Predictions of a model fitted to DFT (not calculations)

With ML-DFT-r2SCAN, we obtain for the lanthanum magnesium gold silicide LaMgAuSi2 (space group I-4m2) a B0 of 91 GPa. Calculations on Sn2C3N6 (space group R3c) with ML-DFT-r2SCAN yield a B0 of 28 GPa. Calculations on the Nb-Mo-Pd-Au compound NbMoPd3Au3 (space group R-3m) with ML-DFT-r2SCAN yield a shear modulus of 46 GPa. Calculations on TaPt2 on Cd2SeTe(001) with ML-r2SCAN with HSE06 band edges (remark: this method failed a lab check) yield a barrier height ΦBn of 0.1 eV.